According to ML-r²SCAN, Sc2HfIr3 (Cmmm) has a bare plasma frequency ωpl of 5.34 eV.
According to ML-r²SCAN, Ru3TaTi2 (P4/mmm) has a bare plasma frequency ωpl of 4.19 eV.
At the ML-r²SCAN level, K2Na3B3 (P-1) shows a bare plasma frequency ωpl of 3.14 eV.
According to ML-r²SCAN, Ti3Sc2ThB12 (R3) has a bare plasma frequency ωpl of 3.93 eV.